Output of a DFT surrogate (not calculations).

ML-r2SCAN+D3 run on ZrAu₃ (No. 193) finished: incompressibility = 157 GPa
ML-r2SCAN run on Pd₂YSi₄ (No. 63) finished: room-temperature resistivity = 33 uOhm cm
ML-r2SCAN run on Chevrel-phase Mo₃Se₄ finished: average linear thermal expansion coefficient at room temperature = 11 ppm/K
ML-HSE06 run on (101)-oriented CuC₃NH₄I surface (No. 2), from the bulk band edges finished: IP = 5.3 eV
ML-r2SCAN run on (111)-oriented CuAuBe₂ surface (No. 225) finished: work function Φ = 4.6 eV
ML-r2SCAN+rVV10 run on Cs2Ag2HfTe4 (C222), (100) surface finished: specific surface energy = 0.4 J/m²
ML-r2SCAN+rVV10 with HSE06 band edges run on cubic GaSb(110) with an orthorhombic Pd₂B(101) overlayer (remark: this method failed a lab check) finished: electron barrier height = 0.5 eV
ML-r2SCAN run on amorphous In₂₂.₄Ti₁₁.₆Zn₄.₆O₆₁.₄ (remark: a learned potential made the glass) finished: static relative permittivity ε_r = 19
ML-r2SCAN run on SrCl2 (Fm-3m) finished: predicted band gap = 5.9 eV
ML-r2SCAN run on In (I4/mmm), dilute Bi solute finished: solution enthalpy referenced to the pure solute element = 0.4 eV
ML-PBEsol run on (001)-oriented Gd₂MnN₂ surface (No. 139) finished: work function Φ = 2.6 eV
ML-r2SCAN+rVV10 run on rhombohedral RbSmSe₂(10-14)/rhombohedral BaSiF₆(11-20) stack (remark: this method failed a lab check) finished: ideal work of separation = 0.4 J/m²
ML-r2SCAN+rVV10 run on Cs₂TiSeS₂ (No. 63) finished: valence-band hole effective mass = 0.9 m_e
ML-r2SCAN+rVV10 run on non-crystalline B0.68Ca0.19Al0.13O1.405 (remark: a learned potential made the glass) finished: formation energy relative to the pure elements = -2.8 eV atom⁻¹
ML-HSE06 run on ordered Mg₂Al₀.₂₅In₀.₇₅AgS₄ (No. 31) finished: predicted band gap = 2.9 eV
ML-r2SCAN run on (21-31)-oriented AgPd₆Al₈ surface (No. 148) finished: work function Φ = 4.4 eV
an ML model of the study of adsorption in HSE06+D4 (starting from r2SCAN's structures) run on (100)-oriented Ca₃GaN₃ surface (No. 14) finished: HSE06+D4 adsorption energy of hydrogen = -0.8 eV
ML-r2SCAN with HSE06 band edges run on SrGeN₂ (No. 33), point defect Ge_N (remark: further charges may be stable) finished: (0/−) thermodynamic transition level above the valence band edge = 2.0 eV
ML-HSE06 run on NaNpGeO₅ (No. 15) finished: predicted band gap = 3.2 eV
ML-r2SCAN with HSE06 band edges run on V₃Sb/N-terminated diamond(100) metal-semiconductor junction (remark: this method failed a lab check) finished: electron barrier height = 3.3 eV
ML-r2SCAN run on LaRu₄Sb₁₂ (No. 146) finished: predicted band gap = 0.0 eV
ML-r2SCAN+rVV10 run on NaLiSrCl₄ (No. 11) finished: valence-band hole effective mass = 1.8 m_e
ML-RPBE run on (100)-oriented TiCoPtZn surface (No. 216) finished: RPBE-calculated chlorine adsorption energy ΔE_Cl* = -1.8 eV
ML-r2SCAN run on (012)-oriented Y₃BO₃N₂ surface (No. 47) finished: specific surface energy = 1.0 J/m²
ML-r2SCAN+rVV10 run on cubic CoGa(110)/tetragonal CuAu(110) stack, lattice match 2 (remark: this method failed a lab check) finished: ideal work of separation = 2.9 J/m²
ML-r2SCAN run on RaTiO₃ (No. 221) finished: electronic contribution to the dielectric constant = 6.2
ML-r2SCAN run on (11-1)-oriented Cu₂HgGeSe₃O surface (No. 8) finished: specific surface energy = 0.3 J/m²
ML-r2SCAN with HSE06's shift run on amorphous GeSbTe (atomic ratio Ge:Sb:Te = 7:41:52) (remark: a learned potential made the glass; this method failed a lab check) finished: predicted E_g (Tauc) = 0.6 eV
ML-HSE06 run on (100)-oriented Rb₂V₄O₉ surface (No. 84), from the bulk band edges finished: IP = 5.1 eV
ML-PBEsol run on (10-14)-oriented Ni₃Mo₂N₄ surface (No. 166) finished: specific surface energy = 1.9 J/m²
ML-r2SCAN+rVV10 run on (112)-oriented ordered Mg₀.₈Zn₀.₀₂₅Cd₀.₁₇₅S surface (No. 111) finished: IP = 6.3 eV
ML-r2SCAN+rVV10 with HSE06 band edges run on monolayer HfS2 on Mg(0001) (remark: this method failed a lab check) finished: electron barrier height = 0.3 eV